Surrogate-model predictions

formula & method & remark & work of separation [J/m²] \\
\hline
P-3m1 PtSe2(0001) on I4/mmm In(101) & ML-estimated r2SCAN+rVV10 & - & 0.6 \\
R-3m PdCoO2(0001) on P63/mmc Li3P(0001) & ML-estimated r2SCAN+rVV10 & this method failed a lab check: work of separation & 2.6 \\
hexagonal Ta$_{2}$AlC(0001) deposited on monoclinic As$_{2}$Te$_{3}$(100) & ML-estimated r2SCAN+rVV10 & this method failed a lab check: work of separation & 3 \\
α-Pt$_{2}$Si(100) deposited on monoclinic Nb$_{2}$Se$_{3}$(10-1) & ML-estimated r2SCAN+rVV10 & - & 1 \\
cubic TiRu(100) deposited on L12 CuAu$_{3}$(111) & ML-estimated r2SCAN+rVV10 & - & 3.7 \\
cubic LaMg(110) deposited on hexagonal Ru(10-11) & ML-estimated r2SCAN+rVV10 & - & 3.6 \\
cubic TiN(100) deposited on half-Heusler VFeSb(110) & ML-estimated r2SCAN+rVV10 & this method failed a lab check: work of separation & 1.8 \\
PbFCl-type CaHBr(001) deposited on orthorhombic perovskite NaMgF$_{3}$(101) & ML-estimated r2SCAN+rVV10 & - & 0.3 \\
CrB-type TaB(010) deposited on cubic AuZn(110) & ML-estimated r2SCAN+rVV10 & - & 3.6 \\
hexagonal WN(10-10) deposited on orthorhombic SnS(100) & ML-estimated r2SCAN+rVV10 & this method failed a lab check: work of separation & 0.6 \\
hexagonal Co(0001) deposited on hexagonal NbB$_{2}$(10-11) & ML-estimated r2SCAN+rVV10 & - & 4.2 \\
rhombohedral BiFeO$_{3}$(11-20) deposited on rock-salt NaI(110) & ML-estimated r2SCAN+rVV10 & - & 0.6 \\
cubic FeNi$_{3}$(100) deposited on orthorhombic BaPd(010) & ML-estimated r2SCAN+rVV10 & - & 1.8 \\
Fm-3m ZrC(100) on I4/m Nb21S8(100) & ML-estimated r2SCAN+rVV10 & - & 2.9 \\
orthorhombic SrRuO$_{3}$(010) deposited on orthorhombic La$_{2}$TiO$_{5}$(100) & ML-estimated r2SCAN+rVV10 & this method failed a lab check: work of separation & 2.2 \\
monoclinic Nb$_{2}$Se$_{3}$(10-1) deposited on monoclinic BaBiO$_{3}$(010) & ML-estimated r2SCAN+rVV10 & this method failed a lab check: work of separation & 1.1 \\